YMnCoSi$_2$ (I-4m2, tetragonal) by ML-r2SCAN -> maximum spin moment within an atomic sphere 3.01 μB
Ca$_2$Mn$_2$O$_2$SeS (Cm, monoclinic) by ML-r2SCAN -> maximum spin moment within an atomic sphere 3.85 μB
Li$_3$GdAs$_2$ (P-3m1, trigonal) by ML-r2SCAN -> maximum spin moment within an atomic sphere 7.12 μB
LaFe4Ga4 (I4/m) by ML-r2SCAN -> maximum spin moment within an atomic sphere 2.62 μB
MnTlCl$_6$ (P-31m, trigonal) by ML-r2SCAN+U+rVV10 -> maximum spin moment within an atomic sphere 3.60 μB
EuIrAl$_4$Ti$_2$ (P4/mmm, tetragonal) by ML-r2SCAN -> maximum spin moment within an atomic sphere 6.75 μB
CaNbNi$_2$ (R-3m, rhombohedral) by ML-r2SCAN -> maximum spin moment within an atomic sphere 0.20 μB
MgNi$_7$Pd$_6$Ru$_2$ (C2/m, monoclinic) by ML-r2SCAN -> maximum spin moment within an atomic sphere 1.37 μB
Mg$_2$CrGa$_3$ (Cmcm, orthorhombic) by ML-r2SCAN -> maximum spin moment within an atomic sphere 2.79 μB
MgCd$_3$Cu$_5$BiBr$_{20}$ (P2$_1$, monoclinic) by ML-r2SCAN+rVV10 -> maximum spin moment within an atomic sphere 0.53 μB
LiFeVO$_4$ (Pnma, orthorhombic) by ML-r2SCAN+U -> maximum spin moment within an atomic sphere 3.51 μB
MgIn$_2$Co$_2$Pt$_2$Al (P-4m2, tetragonal) by ML-r2SCAN -> maximum spin moment within an atomic sphere 1.59 μB
MgTi$_2$Zn$_2$Ir$_2$Al (P-4m2, tetragonal) by ML-r2SCAN -> maximum spin moment within an atomic sphere 0.41 μB
Gd$_2$KCu$_2$ (I4/mmm, tetragonal) by ML-r2SCAN -> maximum spin moment within an atomic sphere 7.11 μB
BaFeB$_2$N$_2$O$_2$ (C2/c, monoclinic) by ML-r2SCAN -> maximum spin moment within an atomic sphere 2.99 μB
Ba$_3$RaCu$_2$Bi$_4$O$_{12}$ (C2/m, monoclinic) by ML-r2SCAN+U -> maximum spin moment within an atomic sphere 0.63 μB
Cu$_5$BiCl$_{12}$ (C2/m, monoclinic) by ML-r2SCAN+rVV10 -> maximum spin moment within an atomic sphere 0.57 μB
Ca$_2$Ti$_5$RuO$_{12}$ (Cm, monoclinic) by ML-r2SCAN+U -> maximum spin moment within an atomic sphere 0.74 μB
Zr3MnZnN6 (Pmma) by ML-r2SCAN -> maximum spin moment within an atomic sphere 2.38 μB
Li$_2$CrO(Nb$_2$O$_7$) (I-4, tetragonal) by ML-r2SCAN+U -> maximum spin moment within an atomic sphere 1.59 μB
Ca$_3$NiNb$_2$O$_9$ (P-3m1, trigonal) by ML-r2SCAN+U -> maximum spin moment within an atomic sphere 1.69 μB
Lu$_6$MnIn$_5$O$_{18}$ (Cm, monoclinic) by ML-r2SCAN+U -> maximum spin moment within an atomic sphere 3.36 μB
Li$_2$FeTiO$_4$ (Pmn2$_1$, orthorhombic) by ML-r2SCAN+U -> maximum spin moment within an atomic sphere 3.32 μB
RbCeMnTe$_3$ (Cmcm, orthorhombic) by ML-r2SCAN+rVV10 -> maximum spin moment within an atomic sphere 4.29 μB